# Values estimated by a neural network (not calculations)

Within ML-HSE06 with spin–orbit coupling, the AlxGa1−xP (x = 0.8125)–Zn0.9375Mg0.0625S0.3125Se0.6875 heterointerface, pseudomorphic on In0.125Ga0.875As(110) (remark: this method failed a lab check) is found to have a VBO (Al0.8125Ga0.1875P − Zn0.9375Mg0.0625S0.3125Se0.6875) of 0.42 eV.
Pd2TiO3 [Pmmn] was studied in ML-r2SCAN+U+rVV10 (remark: without LO-TO splitting), where its highest phonon wavenumber at q = 0 (without LO–TO splitting) equals 719 1/cm.